Neural-network predictions for known or invented materials (not simulated directly):

Calculations on Mn₄BiSb₃ (Pmm2, #25) with ML-GGA-PBEsol yield an electrical resistivity at 300 K of 32.1 uOhm cm. With ML-r²SCAN, we obtain for Li₃Ca₂N₂ (Pmm2, #25) an electrical resistivity at 300 K of 15.4 uOhm cm. With ML-GGA-PBEsol, we obtain for NpIr₃B₂ (P6/mmm, #191) an electrical resistivity at 300 K of 43.1 uOhm cm. Calculations on Y2Re3Ir (R-3m) with ML-GGA-PBEsol yield an electrical resistivity at 300 K of 48 uOhm cm. With ML-r²SCAN, we obtain for SrRhGa3 (Pbam) an electrical resistivity at 300 K of 50 uOhm cm. With ML-r²SCAN, we obtain for ScU₃Be₄Ge₄ (P6̄m2, #187) an electrical resistivity at 300 K of 60 uOhm cm. Calculations on AuSn₂ (Fm3̄m, #225) with ML-PBEsol with spin–orbit coupling yield an electrical resistivity at 300 K of 14.6 uOhm cm. Calculations on Ba2Sr4Al21Si3 (C2/m) with ML-r²SCAN yield an electrical resistivity at 300 K of 34.0 uOhm cm. With ML-r²SCAN, we obtain for Zr₂Ti₃Co₂ (C2/m, #12) an electrical resistivity at 300 K of 93 uOhm cm. With ML-PBEsol with spin–orbit coupling, we obtain for SrMnN₂ (Pbca, #61) an electrical resistivity at 300 K of 148 uOhm cm. With ML-r²SCAN, we obtain for NiAg₄Te₃S₄ (I4mm, #107) an electrical resistivity at 300 K of 75 uOhm cm. Calculations on ordered Sc₄Te₀.₈₇₅Se₀.₁₂₅P₃ (Pm3̄m, #221) with ML-r²SCAN yield an electrical resistivity at 300 K of 27.1 uOhm cm.